Calculated results with some random noise added

Formula & System & Functional & Diffusion barrier (along [0 1 0]) [eV] \\
\hline
θ-Al2O3 & S_O–V_O pair [+2] & approximate r2SCAN & 2.65 \\